TlI3 [#62], (100)-oriented surface by ML-r²SCAN+rVV10 => ionization energy 6.08 eV
CrPbO4 [C2/m], (31-2) surface by ML-r²SCAN+U => ionization energy 7.01 eV
Cs6TlGaSb4 [#11], (001)-oriented surface by ML-DFT (r2SCAN) => ionization energy 2.29 eV
Cs4UGe8O20 [#14], (001)-oriented surface by ML-r²SCAN+U => ionization energy 3.12 eV
Cs3PTe3 [#11], (001)-oriented surface by ML-r²SCAN+rVV10 => ionization energy 3.45 eV
Ge2ZnS3 [#36], (100)-oriented surface by ML-DFT (r2SCAN) => ionization energy 5.50 eV
Sr2MgSi3C3O15 [#59], (111)-oriented surface by ML-r²SCAN+U => ionization energy 6.19 eV
C13H14N2O5S [#2], (1-10)-oriented surface by ML-r²SCAN+rVV10 => ionization energy 5.62 eV
Rb3CoBr6 [R-3], (01-12) surface by ML-DFT (r2SCAN) => ionization energy 5.71 eV
B4SbP3 [#121], (102)-oriented surface by ML-DFT (r2SCAN) => ionization energy 5.33 eV
Na2LiGaAs2 [#64], (010)-oriented surface by ML-DFT (r2SCAN) => ionization energy 2.74 eV
C9H13NOS2 [#11], (10-1)-oriented surface by ML-DFT (r2SCAN) => ionization energy 4.93 eV
LiSbS2Cl [#62], (101)-oriented surface by ML-r²SCAN+rVV10 => ionization energy 5.81 eV
C10H18 [#14], (001)-oriented surface by ML-r²SCAN+rVV10 => ionization energy 5.27 eV
Mg3Cu5Pt4O16 [P2], (001) surface by ML-DFT (r2SCAN) => ionization energy 5.68 eV
Be2Al3BS8 [C2], (111) surface by ML-DFT (r2SCAN) => ionization energy 6.26 eV